GaAg2Se3 (Cc) was studied in ML-r2SCAN+rVV10 (remark: probably metallic, and in good metals electrons carry most of the heat), where its minimum phonon thermal conductivity equals 0.380 W/mK.
Ga8Ag2Au3 (P2/m) was studied in ML-DFT (r2SCAN), where its D(E_F) equals 0.313 per eV per atom.